# Estimates from a network trained on simulations for real and hypothetical materials

FeAsTe (Pbca), N on As's site by ML-r²SCAN with HSE06 band edges (remark: further charges may be stable) -> transition level ε(+1/0) measured from the VBM 0.56 eV
MgZnSe2 (Pna21), Os on Mg's site by ML-r²SCAN+rVV10 with HSE06 band edges (remark: further charges may be stable) -> transition level ε(+1/0) measured from the VBM 1.19 eV
TbPtSb (F-43m), Te on Sb's site by ML-hybrid DFT (HSE06) (remark: further charges may be stable; 4f levels left out) -> transition level ε(+1/0) measured from the VBM 0.77 eV
tetragonal Ba1 Pt2 S3 (No. 92), point defect Dy_Ba by ML-hybrid DFT (HSE06) (remark: further charges may be stable; 4f levels left out) -> transition level ε(+1/0) measured from the VBM 1.99 eV
orthorhombic O3 Pd1 Sr1 (No. 20), point defect Pd_i by ML-r²SCAN with HSE06 band edges (remark: further charges may be stable) -> transition level ε(+1/0) measured from the VBM 1.71 eV
orthorhombic Cr1 Na2 Te2 (No. 58), point defect Te_Cr by ML-r²SCAN+rVV10 with HSE06 band edges (remark: further charges may be stable) -> transition level ε(+1/0) measured from the VBM 0.28 eV
YAl3(BO3)4 (R32), Sc on Al's site by ML-r²SCAN with HSE06 band edges (remark: further charges may be stable) -> transition level ε(+1/0) measured from the VBM 0.90 eV
Sr2Si (Pnma), Ni on Si's site by ML-DD-RSH-CAM (remark: further charges may be stable) -> transition level ε(+1/0) measured from the VBM 0.31 eV
tetragonal As2 O1 Sr4 (No. 139), point defect La_Sr by ML-r²SCAN+rVV10 with HSE06 band edges (remark: further charges may be stable) -> transition level ε(+1/0) measured from the VBM 1.85 eV
Cu2TiSe3 (C2/m), interstitial H by ML-r²SCAN with HSE06 band edges (remark: further charges may be stable) -> transition level ε(+1/0) measured from the VBM 0.66 eV
hexagonal Se4 Te2 W3 (No. 187), point defect H_i by ML-hybrid DFT (HSE06) (remark: further charges may be stable) -> transition level ε(+1/0) measured from the VBM 1.07 eV
TlTaS3 (Pnma), Gd on Tl's site by ML-hybrid DFT (HSE06) (remark: further charges may be stable; 4f levels left out) -> transition level ε(+1/0) measured from the VBM 1.10 eV
monoclinic La1 O9 V3 (No. 11), point defect H_i by ML-r²SCAN with HSE06 band edges (remark: further charges may be stable) -> transition level ε(+1/0) measured from the VBM 2.46 eV
SiO2 (C2/c), interstitial H by ML-r²SCAN with HSE06 band edges (remark: further charges may be stable) -> transition level ε(+1/0) measured from the VBM 4.88 eV
MgGeAsSb (I212121), Mg vacancy by ML-r²SCAN+rVV10 with HSE06 band edges (remark: further charges may be stable) -> transition level ε(+1/0) measured from the VBM 0.18 eV
MgZrN2 (R-3m), Te on N's site by ML-hybrid DFT (HSE06) (remark: further charges may be stable) -> transition level ε(+1/0) measured from the VBM 2.11 eV
Hf3O3N2 (Cm), O on N's site by ML-DD-RSH-CAM (remark: further charges may be stable) -> transition level ε(+1/0) measured from the VBM 4.93 eV
bixbyite Dy2O3, point defect O_i by ML-r²SCAN with HSE06 band edges (remark: further charges may be stable; 4f levels left out) -> transition level ε(+1/0) measured from the VBM 0.70 eV
cubic Hf2 La2 Te7 (No. 227), point defect V_Te by ML-hybrid DFT (HSE06) (remark: further charges may be stable) -> transition level ε(+1/0) measured from the VBM 0.69 eV
orthorhombic In1 O4 V1 (No. 63), point defect F_O by ML-hybrid DFT (HSE06) (remark: further charges may be stable) -> transition level ε(+1/0) measured from the VBM 2.85 eV
ZnV2O6 (C2/m), Al on Zn's site by ML-r²SCAN with HSE06 band edges (remark: further charges may be stable) -> transition level ε(+1/0) measured from the VBM 2.87 eV
monoclinic Mg6 S1 Se5 (No. 12), point defect Br_Se by ML-hybrid DFT (HSE06) (remark: further charges may be stable) -> transition level ε(+1/0) measured from the VBM 2.79 eV
Sc2S3 (P-1), P on S's site by ML-DD-RSH-CAM (remark: further charges may be stable) -> transition level ε(+1/0) measured from the VBM 0.88 eV
orthorhombic Ag1 As1 O4 Zn1 (No. 33), point defect V_O by ML-DD-RSH-CAM (remark: further charges may be stable) -> transition level ε(+1/0) measured from the VBM 1.84 eV
cubic B1 N1 (No. 216), point defect H_i by ML-PBE0 (remark: further charges may be stable) -> transition level ε(+1/0) measured from the VBM 3.97 eV
orthorhombic As1 Hg2 Ir1 S4 (No. 44), point defect Hg_Ir by ML-r²SCAN with HSE06 band edges (remark: further charges may be stable) -> transition level ε(+1/0) measured from the VBM 0.44 eV
tetragonal Li4 O5 U1 (No. 87), point defect Mg_Li by ML-r²SCAN with HSE06 band edges (remark: further charges may be stable) -> transition level ε(+1/0) measured from the VBM 2.94 eV
tetragonal Li2 S3 Zn2 (No. 137), point defect Zn_Li by ML-hybrid DFT (HSE06) (remark: further charges may be stable) -> transition level ε(+1/0) measured from the VBM 3.41 eV
cubic Hg1 O7 Te1 Zr2 (No. 215), point defect V_O by ML-DD-RSH-CAM (remark: further charges may be stable) -> transition level ε(+1/0) measured from the VBM 2.74 eV
KFePt3O8 (Cm), Fe on K's site by ML-hybrid DFT (HSE06) (remark: further charges may be stable) -> transition level ε(+1/0) measured from the VBM 1.60 eV
tetragonal Cu2 Ge1 S4 Zn1 (No. 82), point defect Sb_Ge by ML-hybrid DFT (HSE06) (remark: further charges may be stable) -> transition level ε(+1/0) measured from the VBM 0.88 eV
AgTa3O8 (Ibam), W on Ta's site by ML-hybrid DFT (HSE06) (remark: further charges may be stable) -> transition level ε(+1/0) measured from the VBM 2.74 eV